Estimates for ideal, clean interfaces

hexagonal SrAg5(11-21) deposited on trirutile magnesium tantalate (101)
functional: ML-estimated r²SCAN+rVV10
remark: this method failed a lab check: work of separation
work of separation: 0.85 J/m²